| compound | space group | system | theory | remark | result |
|---|---|---|---|---|---|
| Dy3Y3Al2O12 | Cmc21 | (010) surface, from the bulk band edges | ML-DFT-r2SCAN | 4f levels left out | VBM depth below vacuum 6.92 eV |
| a-ZrO2 covered by CuHf | - | - | ML-DFT-r2SCAN | a learned potential made the glass; this method failed a lab check | Φm,eff 3.74 eV |
| Mn2MgSe3 | Immm | v_Se[0] defect, Se-rich conditions | ML-DFT-r2SCAN | - | defect formation energy 3.76 eV |
| (21-31)-oriented Al2Ir3Ca surface | P6/mmm | - | ML-DFT-r2SCAN | - | γ_surf 1.86 J m-2 |
| (100)-oriented AlGaSc2O6 surface | P2_1/c | - | ML-DFT-r2SCAN | - | VBM depth below vacuum 6.74 eV |
| BaGe4O9 | P321 | Al on Ge's site | ML-DFT-HSE06 | further charges may be stable | (0/−1) defect level above the top of the valence band 1.15 eV |
| Si(100) with an In2Si2O7(110) overlayer, lattice match 4 | - | - | ML-r2SCAN+rVV10 with HSE06 band edges | - | valence band offset ΔEv (positive if lower in Si) -3.89 eV |
| R-3m MgB9N(0001) on P4/nmm BiOCl(001) | - | - | ML-r2SCAN+rVV10 | this method failed a lab check | interfacial work of separation 0.30 J m-2 |
| MoW2Te6 | Cmcm | - | ML-DFT-r2SCAN | - | conduction-band effective mass 0.75 m0 |
| InPtGe | R-3m | - | ML-DFT-r2SCAN | - | bulk modulus K 111 GPa |
| Al3In3B12Sb6As2 | P-1 | - | ML-r2SCAN+rVV10 | without LO-TO splitting | highest-frequency Γ mode without LO–TO splitting 1026 cm⁻¹ |
| GaAs0.125Sb0.875/In0.5Ga0.5As on AlAs0.875Sb0.125(001) | - | - | ML-HSE06+SOC | this method failed a lab check | valence band offset ΔEv (positive if lower in In0.5Ga0.5As) 0.82 eV |